{"compound": "ZrH contact to Si(111)", "method": "ML-r2SCAN with HSE06 band edges", "remark": "this method failed a lab check", "electron barrier [eV]": 0.27}
{"compound": "YAu contact to CdZnTe2(001)", "method": "ML-r2SCAN with HSE06 band edges", "remark": "this method failed a lab check", "electron barrier [eV]": 0.30}
{"compound": "TaMoN on 6H-SiC(000-1)", "method": "ML-r2SCAN with HSE06 band edges", "remark": "this method failed a lab check", "electron barrier [eV]": 1.07}
{"compound": "ScRe2 contact to AlGaN2(0001)", "method": "ML-r2SCAN with HSE06 band edges", "remark": "this method failed a lab check", "electron barrier [eV]": 0.96}